Surrogate-model predictions

| formula | functional | remark | interfacial work of separation [J/m^2] |
|---|---|---|---|
| tetragonal barium orthoplumbate (110) covered by trigonal calcium magnesium nitride (10-11) | ML-predicted r2SCAN+rVV10 | - | 1.1 |
| cubic gallium nitride (100) covered by tetragonal V3S(110) | ML-predicted r2SCAN+rVV10 | this method failed a lab check: work of separation | 4.3 |
| cubic barium stannate (110) covered by orthorhombic tantalum iridium telluride (001) | ML-predicted r2SCAN+rVV10 | this method failed a lab check: work of separation | 0.4 |
| C2/m Ni3Sn4(20-1) on P-421c Pd4Se(001) | ML-predicted r2SCAN+rVV10 | - | 3.3 |
| orthorhombic antimony trisulfide (100) covered by cubic argon(100) | ML-predicted r2SCAN+rVV10 | - | 0.1 |
| cubic yttrium monoselenide (100) covered by tetragonal CoGa3(001) | ML-predicted r2SCAN+rVV10 | - | 1.8 |
| cubic copper(110) covered by tetragonal molybdenum disilicide (101) | ML-predicted r2SCAN+rVV10 | - | 3.3 |
| Pnma BaH2(100) on Fm-3m CaS(100) | ML-predicted r2SCAN+rVV10 | - | 1.1 |